Neural-network predictions for known or invented materials (not first-principles results):

Calculations on NiPdAuSn (F-43m) with ML-r2SCAN meta-GGA yield a plasma frequency of 7.0 eV. With ML-r²SCAN+rVV10, we obtain for YSb₂₅Se₃₀S₉ (P1̄) a hole effective mass of 1.4 m0. With ML-r2SCAN meta-GGA, we obtain for Nd4Ru2Ga (Fdd2) a plasma frequency of 1.9 eV. With ML-HSE06 hybrid DFT, we obtain for Co₂GeS₄ (I4̄2m) an estimated E_gap of 2.8 eV. With ML-r²SCAN+rVV10, we obtain for Mg₃SiTe₃S₂ (P1̄) a formation enthalpy of -1.0 eV/atom. With ML-r²SCAN with HSE06's shift, we obtain for germanium-arsenic glass (24 at.% Ge and 76 at.% As) (remark: a learned potential made the glass; this method failed a lab check) an estimated Tauc-plot optical bandgap of 0.8 eV. Calculations on CdAl₂SnP₄ (I4̄2m) with ML-HSE06 hybrid DFT yield an estimated E_gap of 2.1 eV. Calculations on Li₂MgF₄ (P4₁22) with ML-r2SCAN meta-GGA (remark: without LO-TO splitting) yield a highest-frequency Γ mode without LO–TO splitting of 592 1/cm.